Calculated results with some random noise added

When the (v_In + N_O) complex in Ga1 In1 O4 Zn1 (P2/m, No. 10) (alloy in an ordered configuration) is calculated with approximate hybrid DFT (HSE06) (remark: N_O–v_In(+4) may not be converged; N_O–v_In(+2) may not be converged), the transition level (2+/4+) above Ev is 1.79 eV. When F on O's site next to a vacancy of O in α-quartz SiO2 (P3221) is calculated with approximate hybrid DFT (HSE06) (remark: the host may rearrange around F_O(0)), the binding energy of the complex (energy cost of separating the pair) for (F_O–v_O) (q = 0) from F_O (q = 0) + v_O (q = 0) is 0.44 eV. We ran approximate hybrid DFT (HSE06) on Ge on Zr's site next to a vacancy of O in monoclinic ZrO2 (P21/c) and found that its acceptor level (−/0) above Ev is 4.76 eV. When the (H_i + H_i) complex in wurtzite AlN (P63mc, No. 186) is calculated with approximate hybrid DFT (HSE06), the binding energy of the complex (energy cost of separating the pair) for (H_i–H_i) (q = 0) from H_i (q = -1) + H_i (q = +1) is 1.32 eV. When interstitial S diffusion in zinc-blende BAs (neutral) is calculated with approximate DFT (r2SCAN), the 3D migration barrier is 1.08 eV. We ran approximate hybrid DFT (HSE06) on the (v_Ga + Zn_Ga) complex in beta-Ga2O3 (remark: Zn_Ga–v_Ga(-3) may not be converged; Zn_Ga–v_Ga(-4) may not be converged; Zn_Ga–v_Ga can rearrange into a lower defect) and found that its transition level (4−/3−) above Ev is 2.75 eV. We ran approximate hybrid DFT (HSE06) on the (H_i + v_B) complex in zinc-blende BN and found that its binding energy of the complex (energy cost of separating the pair) for (v_B–H_i) (q = +1) from v_B (q = 0) + H_i (q = +1) is 3.03 eV. When interstitial B diffusion in wurtzite BeO (-1 charge state) is calculated with approximate hybrid DFT (HSE06), the energy barrier for migration within the (0 0 1) plane is 0.51 eV. When the (Li_Zn + Ag_Zn) complex in B4 ZnO is calculated with approximate hybrid DFT (HSE06) (remark: Li_Zn probably holds its hole too weakly here), the binding energy of the complex (energy cost of separating the pair) for (Ag_Zn–Li_Zn) (q = -1) from Ag_Zn (q = 0) + Li_Zn (q = -1) is -0.16 eV. When the (B_Si + B_C) complex in 4H-SiC (P63mc, No. 186) is calculated with approximate hybrid DFT (HSE06), the acceptor level (−/0) above Ev is 1.36 eV. We ran approximate DFT (r2SCAN) on interstitial Ca diffusion in bixbyite Sc2O3 (+2 charge state) and found that its 3D migration barrier is 2.12 eV. We ran approximate DFT (r2SCAN) on As migration by the interstitial mechanism in CdTe (F-43m) (zinc-blende, charge -1) and found that its 3D migration barrier is 0.73 eV. When F on O's site next to N on O's site in rhombohedral LaAlO3 (R-3c) is calculated with approximate hybrid DFT (HSE06) (remark: the host may rearrange around F_O–N_O(+3); the host may rearrange around N_O(+2)), the binding energy of the complex (energy cost of separating the pair) for (F_O–N_O) (q = +3) from F_O (q = +1) + N_O (q = +2) is -0.49 eV. When interstitial Co diffusion in α-quartz GeO2 (+2 charge state, unpaired electrons: 3) is calculated with approximate DFT (r2SCAN), the migration barrier along [0 0 1] is 0.2 eV. When a vacancy of W next to interstitial H in 2H-WS2 (P63/mmc) is calculated with approximate hybrid DFT (HSE06), the binding energy of the complex (energy cost of separating the pair) for (v_W–H_i) (q = -1) from v_W (q = -2) + H_i (q = +1) is 1.89 eV. When interstitial Fe diffusion in polar orthorhombic HfO2 (neutral, unpaired electrons: 2) is calculated with approximate DFT (r2SCAN), the migration barrier along [0 0 1] is 1.25 eV.